Surrogate-model predictions

ML-predicted HSE06 predicts that the Mg_Al-Sc_Al pair in wurtzite AlN (P63mc) has a binding energy with pair and constituents neutral of 0.04 eV.
ML-predicted HSE06 predicts that the Li_i-Li_i complex in silicon has a binding energy (positive if they attract) (Fermi level at the conduction band's bottom) of -0.03 eV.
ML-estimated HSE06 gives one F atom in place of a host C atom as a nearest neighbour of a single Mg atom replacing Si in 4H-SiC (remark: shallow levels aren't counted) a ε(+1/0) − E_V of 1.83 eV.
ML-HSE06 predicts that a nearest-neighbor pair of In substituting for Hf and substitutional B on the Hf sublattice in monoclinic HfO2 (remark: shallow levels aren't counted) has a 0/-2 level relative to the VBM of 1.38 eV.
estimated r2SCAN predicts that interstitial P atoms, q = +5 in MoS2 (P63/mmc) (bulk 2H) has a migration enthalpy of 1.93 eV.
ML-HSE06 predicts that C on the O sublattice adjacent to one Li atom in place of a host Zn atom in wurtzite ZnO (remark: shallow levels aren't counted) has a +4/+3 thermodynamic level (from VBM) of 0.63 eV.
surrogate HSE06 predicts that a complex of substitutional Cl on the As sublattice and a Mn interstitial in zinc-blende GaAs has a binding energy for E_F pinned at mid-gap of 0.24 eV.
ML-HSE06 predicts that Ti in place of one Hf atom paired with Zn at a Zr site in HfZrO4 (Pc) (an ordered alloy) has a charge-neutral pair binding energy of 0.4 eV.
ML-HSE06 gives one Nb atom in place of a host Ga atom with Be at an interstitial site as its nearest neighbour in CuAu-I ordered InGaAs2 (P-4m2) (an ordered alloy) (remark: shallow levels aren't counted) a CBM-referenced depth of ε(+2/+1) of 0.09 eV.
estimated HSE06 predicts that a complex of Si substituting for O and Sr replacing an Al atom in α-Al2O3 has a complex binding energy, Si_O(-1) + Sr_Al(-1) → Si_O–Sr_Al(-2) of 0.08 eV.
surrogate HSE06 predicts that Te substituting for Ge directly beside As substituting for Ge in diamond-cubic Ge (Fd-3m) has a binding energy (positive if they attract) (between neutral defects) of 0.29 eV.
ML-predicted HSE06 predicts that Cd occupying one Ge site paired with one Na atom in place of a host Ge atom at nearest-neighbour distance in α-quartz GeO2 (P3121) has a binding energy for all-neutral constituents of 2.52 eV.